Machine-learning estimates, not calculations

When Pm-3m MgAu(100) on Pna21 MgSiN2(100) is calculated with estimated r2SCAN+rVV10 (remark: this method failed a lab check: work of separation), the work of separation is 1.79 J/m².
When a cubic LaTe(100)/orthorhombic RuAs<sub>2</sub>(101) stack is calculated with estimated r2SCAN+rVV10 (remark: this method failed a lab check: work of separation), the work of separation is 2.09 J/m².
We ran estimated r2SCAN+rVV10 on Pm-3m HoTl(100) on I4/mmm Gd2BiO2(001) and found that its work of separation is 2.96 J/m².
We ran estimated r2SCAN+rVV10 on the Ni(001)–TiSi-terminated Ti<sub>5</sub>Si<sub>3</sub>(0001) (Mn5Si3 structure) interface (remark: this method has passed no lab check, and failed one on pairs that react) and found that its work of separation is 4.44 J/m².